Estimated by a model fitted to DFT

## orthorhombic FeAs2(010)/orthorhombic Ca2Al2O5(010) interface
surrogate r²SCAN+rVV10 results
work of separation: 1.06 J/m^2

## cubic V(110)/rhombohedral ZrCl2(0001) interface
surrogate r²SCAN+rVV10 results
remark: this method failed a lab check: work of separation
work of separation: 0.33 J/m^2

## cubic Pt(111)/cubic LaMg2(111) interface
surrogate r²SCAN+rVV10 results
work of separation: 4.29 J/m^2

## cubic NbRh3(110)/tetragonal Mn2Au(001) interface
surrogate r²SCAN+rVV10 results
work of separation: 4.23 J/m^2

## monoclinic Ni3Sn4(100)/rhombohedral PtCoO2(01-12) interface
surrogate r²SCAN+rVV10 results
work of separation: 2.12 J/m^2

## cubic PrH2(111)/cubic ZnSe(110) interface
surrogate r²SCAN+rVV10 results
remark: this method failed a lab check: work of separation
work of separation: 0.99 J/m^2

## P63/mmc C(0001) on Pm-3m ZrRh3(100)
surrogate r²SCAN+rVV10 results
work of separation: 1.14 J/m^2

## cubic Fe4N(110)/cubic TiN(100) interface
surrogate r²SCAN+rVV10 results
work of separation: 3.1 J/m^2

## cubic Ti3InN(110)/tetragonal AlGaAs2(100) [zincblende (110)] interface
surrogate r²SCAN+rVV10 results
remark: this method failed a lab check: work of separation
work of separation: 2.89 J/m^2

## P6/mmm CoSn(10-10) on Pnna BiNbO4(110)
surrogate r²SCAN+rVV10 results
remark: this method failed a lab check: work of separation
work of separation: 1.42 J/m^2

## tetragonal TiAl(001)/cubic NbIr3(100) interface
surrogate r²SCAN+rVV10 results
work of separation: 7.28 J/m^2

## orthorhombic Ni2Si(001)/tetragonal NbPd3(101) interface
surrogate r²SCAN+rVV10 results
work of separation: 4.85 J/m^2

## Pm-3m SmRh(110) on P-3m1 Nd2O3(0001)
surrogate r²SCAN+rVV10 results
remark: this method failed a lab check: work of separation
work of separation: 1.6 J/m^2

## P63/mmc La(0001) on I4/mcm Zr2Ni(101)
surrogate r²SCAN+rVV10 results
work of separation: 2.47 J/m^2

## tetragonal ZrH2(112)/cubic Pb(100) interface
surrogate r²SCAN+rVV10 results
work of separation: 1.38 J/m^2

## hexagonal AlB2(10-11)/rhombohedral RbDyO2(10-11) interface
surrogate r²SCAN+rVV10 results
remark: this method failed a lab check: work of separation
work of separation: 0.6 J/m^2

## cubic PaIr3(110)/tetragonal CdSiAs2(110) interface
surrogate r²SCAN+rVV10 results
remark: this method failed a lab check: work of separation
work of separation: 3.5 J/m^2

## cubic Au(111)/trigonal PtTe2(0001) interface
surrogate r²SCAN+rVV10 results
work of separation: 1.13 J/m^2

## Na2O(110) with a Nb(110) overlayer
surrogate r²SCAN+rVV10 results
remark: this method failed a lab check: a work of adhesion's change between two substrates
work of separation: 1.7 J/m^2

## cubic PrH2(110)/cubic ZnAl2O4(100) interface
surrogate r²SCAN+rVV10 results
remark: this method failed a lab check: work of separation
work of separation: 2.49 J/m^2

## rhombohedral Ca2PI(0001)/cubic InP(111)A interface
surrogate r²SCAN+rVV10 results
work of separation: 0.53 J/m^2

## orthorhombic Ta5B6(010)/hexagonal HfB2(10-11) interface
surrogate r²SCAN+rVV10 results
work of separation: 5.02 J/m^2

## TiC(001) with a Pd(001) overlayer
surrogate r²SCAN+rVV10 results
remark: this method has passed no lab check, and failed one on pairs that react
work of separation: 2.92 J/m^2

## cubic Li(100)/cubic BP(100) interface
surrogate r²SCAN+rVV10 results
remark: this method failed a lab check: work of separation
work of separation: 2.78 J/m^2